Crystal & Space group & System & Method & Remark & Result \\
\hline
single-layer SnS$_{2}$ contacted by Zn (10$\bar{1}$0) & - & - & ML-r2SCAN+rVV10 & - & energy per unit area to separate the interface into unrelaxed slabs 0.5 J/m² \\
La$_{2}$(CO$_{3}$)$_{2}$(C$_{2}$O$_{4}$)·2H$_{2}$O & No. 63 & (010) slab, from the bulk band edges & ML-r2SCAN+rVV10 & - & VBM depth below vacuum 7.6 eV \\
Ir$_{7}$Mo$_{2}$Cr$_{7}$ & No. 115 & molybdenum–chromium anti-site defect pair, charge: 0 & ML-r²SCAN & - & close anti-site pair energy 0.0 eV \\
Cu$_{4}$GdCeK$_{2}$Br$_{8}$Cl$_{8}$ & No. 4 & - & ML-r2SCAN+U+rVV10 & - & hole eff. mass 10 m0 \\
Sn$_{3}$Cu$_{7}$Ba$_{2}$ & No. 10 & - & ML-r²SCAN & - & modulus of rigidity (G) 29 GPa \\
Ir$_{7}$Ho$_{4}$Ge$_{6}$ & No. 229 & - & ML-r²SCAN & - & modulus of rigidity (G) 106 GPa \\
Ga$_{2}$BaSi$_{2}$O$_{8}$ & No. 15 & Mg$_{\mathrm{Ga}}$ center & ML-r2SCAN with HSE06 band edges & further charges may be stable & acceptor ionization energy (0/−) 2.1 eV \\
Sb in Pd at 550 K & - & - & ML-r²SCAN & - & Gibbs energy of GB segregation -0.4 eV \\
MgZn3Te4 & Pmn21 & - & ML-r2SCAN+rVV10 & - & average electron effective mass 0.15 m0 \\
PbLi$_{2}$SiO$_{4}$ & No. 152 & - & ML-r2SCANh & - & low-frequency dielectric constant 17 \\
RuAs$_{3}$O$_{9}$ & No. 2 & - & ML-r2SCAN and HSE06 & - & high-frequency relative permittivity 3.3 \\
Nb$_{2}$LaFrO$_{7}$ & No. 123 & - & ML-HSE06 & - & estimated VBM–CBM gap 3.0 eV \\
KTa2TiSi6N12 & P-62m & (0001) surface & an ML model of the study of adsorption in HSE06+D4 (starting from r2SCAN's structures) & - & adsorption energy E$_{ads}$ of CO calculated using HSE06 with the D4 dispersion correction -0.3 eV \\
Ga$_{2}$Cd$_{2}$BeS$_{6}$ & No. 1 & (2$\bar{1}$0) slab & ML-r²SCAN & - & E$_{surf}$ 0.5 J/m² \\
K (110) coating on litharge-type PbO (001) & - & - & ML-r2SCAN+rVV10 with HSE06 band edges & - & Schottky barrier Φ$_{n}$ -0.1 eV \\
NaCl-type sodium hydride & - & (100) slab & ML-r²SCAN & - & E$_{surf}$ 0.3 J/m² \\
CuAu (101) coating on B-terminated aluminium diboride-type ScB$_{2}$ (11$\bar{2}$1) & - & - & ML-r2SCAN+rVV10 & this method failed a lab check & interface separation energy 3.0 J/m² \\
Si$_{2}$CN$_{4}$ (100)/LaLuO$_{3}$ (100) stack, lattice match 2 & - & - & ML-r2SCAN+rVV10 with HSE06 band edges & - & valence-band offset (Si$_{2}$CN$_{4}$ minus LaLuO$_{3}$) 0.5 eV \\
SrGa2O4 & Pnma & (100) surface & ML-r²SCAN & - & VBM depth below vacuum 3.8 eV \\
amorphous P60Bi35Ta5 oxide & - & - & ML-r2SCAN with HSE06's shift & a learned potential made the glass; this method failed a lab check & estimated Tauc gap 4.7 eV \\
Sn$_{3}$CaS$_{4}$ & No. 166 & - & ML-r2SCAN and HSE06 & - & high-frequency relative permittivity 12 \\
P-6m2 LiPd(10-11) on F-43m GaP(100) & - & - & ML-r2SCAN+rVV10 with HSE06 band edges & this method failed a lab check & Schottky barrier Φ$_{n}$ 1.3 eV \\
ZrSc$_{16}$Ge$_{15}$O$_{56}$ & No. 166 & - & ML-r²SCAN & - & estimated VBM–CBM gap 4.1 eV \\
interface of β-Al$_{0.5}$Ga$_{1.5}$O$_{3}$ with β-Al$_{0.25}$In$_{0.25}$Ga$_{1.5}$O$_{3}$, pseudomorphic on β-Al$_{0.75}$Ga$_{1.25}$O$_{3}$($\bar{2}$01) & - & - & an ML model of a dielectric-dependent hybrid with spin–orbit coupling & this method failed a lab check & conduction-band offset (β-Al$_{0.25}$In$_{0.25}$Ga$_{1.5}$O$_{3}$ minus β-Al$_{0.5}$Ga$_{1.5}$O$_{3}$) -0.3 eV \\